| Compound | Space group | System | Method | Result |
|---|---|---|---|---|
| Y20Sn2P3S13 | #2 | (101) facet | ML-r2SCAN meta-GGA | adsorption energy of O by r2SCAN -2.34 eV |
| La6Zn5Ga | #65 | (221) facet | an ML model of the study of adsorption in HSE06 (starting from r²SCAN's structures) | adsorption energy of N by HSE06 -1.54 eV |
| Mg6MnRh5 | Cmmm | (010) surface | ML-r2SCAN meta-GGA | adsorption energy of O by r2SCAN -1.08 eV |
| Cu5Al4 | #139 | (110) facet | ML-RPBE | adsorption energy of H by RPBE 0.04 eV |